Surrogate-model predictions

[surrogate r2SCAN] zinc-blende ZnS, Ru(i)^+4: migration barrier = 1.5 eV
[ML-r2SCAN] La2O3 [P-3m1], migration of interstitial Pd, hexagonal, charge +4: migration energy = 1.89 eV
[estimated r2SCAN] orthorhombic NiSi, vacancy-mediated Ca_Ni (V_Ni partner): migration barrier = 2.54 eV
[ML-r2SCAN] MgO, P_O-V_O pair, q = 0, rock-salt: rate-limiting migration barrier = 3.9 eV
[ML-r2SCAN] HfO2 [Pca21], diffusing C interstitials carrying total charge 0, polar orthorhombic: diffusion barrier = 1.28 eV
[ML-estimated HSE06] zinc-blende AlAs, Sb_Al + V_Al complex, q = -1: migration barrier = 2.1 eV
[surrogate r2SCAN] TaC, P_Ta–V_Ta complex, rock-salt: migration barrier = 4.53 eV
[ML-estimated r2SCAN] SnO, interstitially diffusing Hf [+4], tetragonal: migration barrier = 1.38 eV
[ML-estimated r2SCAN] rhombohedral YOF, Si in interstitial configuration in the +4 charge state: activation energy for migration = 2.28 eV
[ML-r2SCAN] SiC [P63mc], Y_C + V_C complex carrying total charge +1, 4H: migration energy = 5.85 eV
[ML-estimated HSE06] ZrO2 [P42/nmc], migration of interstitial Ca, tetragonal, charge +2: migration enthalpy = 2.06 eV
[ML-HSE06] Al2O3 [R-3c], lithium hopping via vacancies, corundum, on Al's site, paired with a vacancy of Al, charge -5: migration barrier = 2.11 eV
[estimated r2SCAN] Mo, Fe substituting Mo and migrating via a Mo vacancy, bcc: migration barrier = 1.45 eV
[estimated HSE06] CdTe [F-43m], diffusing B interstitials [-1], zinc-blende: migration enthalpy = 0.9 eV
[ML-estimated HSE06] Y3Al5O12, Pd atom at an interstitial site carrying total charge 0, garnet: migration barrier = 0.6 eV
[ML-r2SCAN] Sc2O3 [Ia-3], diffusing Sb interstitials, q = +5, bixbyite: diffusion barrier = 2.5 eV
[ML-r2SCAN] InGaZnO4, interstitial Al atoms in the +1 charge state, ordered crystalline: rate-limiting migration barrier = 1.3 eV
[ML-estimated r2SCAN] BN [P63/mmc], Ru_int(+3), hexagonal: long-range migration barrier = 0.85 eV
[ML-HSE06] GaSb [F-43m], Hf in interstitial configuration with charge +4, zinc-blende: kinetic barrier to long-range diffusion = 1.86 eV
[surrogate HSE06] zinc-blende GaAs, P interstitial in charge state 0: migration barrier = 0.74 eV
[surrogate HSE06] GeO2 [P42/mnm], As on interstitial sites in the +3 charge state, rutile: energy barrier for diffusion (excluding formation) = 2.01 eV
[estimated r2SCAN] HfZrO4, diffusing Si interstitials in the 0 charge state, ordered ferroelectric: energy barrier for diffusion (excluding formation) = 1.28 eV
[surrogate r2SCAN] Ga2O3, interstitially diffusing Pd, q = +3, β-phase: migration barrier = 0.84 eV
[estimated HSE06] ZnTe [F-43m], Fe hopping via vacancies, zinc-blende, on Zn's site, paired with a vacancy of Zn, charge -1: activation energy for migration = 1.34 eV